Within ML-r2SCAN+U, monoclinic LaSm3Fe4O12 (Pm) (T = 300 K) is found to have an isotopically pure κ_ph of 4.8 W/m·K.
Within ML-r²SCAN, Ge (111) covered by TiRh3 is found to have an energy per unit interface area of 0.14 J m-2.
Within ML-r2SCAN+rVV10 with HSE06 band edges, the monoclinic Ga2O3 (100)/hexagonal YCuO2 (11-20) heterointerface is found to have a valence band offset (Ga2O3 relative to YCuO2) of -2.27 eV.
Within an ML model of a dielectric-dependent hybrid+SOC, β-Ga1.75In0.25O3/β-Ga1.25Al0.75O3, strained to β-In0.5Ga1.5O3 (−201) (remark: this method failed a lab check) is found to have a valence band offset (β-In0.25Ga1.75O3 relative to β-Al0.75Ga1.25O3) of 0.11 eV.
Within ML-PBEsol, the (11-22) hexagonal Zr5V3O surface (P63/mcm) is found to have a surface energy of 1.93 J m-2.
Within ML-r²SCAN, the (110) cubic ScBi3I3BrO4 surface (P213) is found to have a surface energy of 0.30 J m-2.
monolayer InSe on TiC(100) was studied in ML-r2SCAN+rVV10, where its W_ad (unrelaxed) equals 0.36 J m-2.
Within ML-HSE06, TbFeSi2 (P21/m) (remark: 4f levels left out) is found to have a predicted band gap E_g of 0.00 eV.
Within ML-r²SCAN, orthorhombic Cr2Pd6Cu (Fmmm) is found to have a predicted band gap E_g of 0.00 eV.
Ga2AsSb (110) covered by Ti2Pd was studied in ML-r2SCAN with HSE06 band edges (remark: this method failed a lab check), where its Schottky barrier Φ_n equals 0.01 eV.
Within ML-r2SCAN+rVV10, Fm-3m SrF2(110) on Fm-3m TaN(100) (remark: this method failed a lab check) is found to have an ideal work of separation of 0.88 J m-2.
Within ML-r²SCAN, KBeZn3 (I-4m2) is found to have a shear modulus of 14.3 GPa.